Estimates, from a fitted model

For each compound: ML-estimated atomic volume Ω [Å³]; ML-estimated formation enthalpy [eV per atom]; ML-estimated Debye θ [K]; ML-estimated bulk modulus [GPa]
SmGe₆Zr₆: 19.5 -0.93 400 123
Nd₃FeO₆: 14.5 -3.24 400 142
Mo₃TiCuO₁₂: 14.2 -2.05 370 70
TiSrSiO₅: 12.2 -3.32 550 120
CuRbF₃: 14.4 -2.39 300 48.5
KYO2: 15.9 -3.09 460 85
As2Cs2O11V2: 16.5 -2.03 310 39.9
cubic TiAsCo₂ [Fm3̄m, no. 225]: 12.5 -0.59 380 186
KNdSb4O12: 13.7 -2.05 420 115
VLi0.2N0.8: 9.4 -1.09 660 237
As2IrC3O3F13: 14.7 -1.75 180 10.7
Si₂Mg₂Ni₃: 13.6 -0.47 480 123
DyGePd3: 17.0 -0.87 240 129
CsI₀.₂Br₀.₈: 42 -2.05 140 15.0
V₃Cr₃NaO₁₂: 12.0 -2.40 530 93
cubic Li₂SiGa₃ [P4₃32, no. 212]: 17.1 -0.23 360 57
KTeAs₃H₅C₆: 16.7 0.12 190 12.0
Co0.2Fe0.8Pd: 13.5 -0.13 340 172
triclinic C₁₃H₃F₂Cl₂Se₂ [P1̄, no. 2]: 13.8 -0.04 220 11.2
W₃Ni₂Cs₂O₁₂: 16.4 -2.08 260 47.6
Sr₈Si₃Sb₅: 33 -0.87 230 39.1
Pd₂P₀.₆As₀.₄: 14.6 -0.49 210 155
HgH11C8N2Cl2: 11.3 -0.07 210 11.4
orthorhombic Co₄Sc [Cmmm, no. 65]: 13.0 -0.24 400 155
Y₁.₆₁Ce₀.₃₉Si₃N₄O₃: 12.5 -2.40 610 148
Fe₃P₀.₁₉S₀.₈₁: 12.4 -0.23 330 137
BaMgAl4O8: 12.8 -3.43 530 105
CaSiAg₂S₄: 21 -0.98 230 54
YSbO4: 12.6 -2.70 470 158
RbZrNO: 17.3 -2.10 350 88
DyFeO4: 11.5 -2.39 460 152
Li₂C₆O₅N₃H₁₇Cr₂: 9.0 -0.62 410 23.4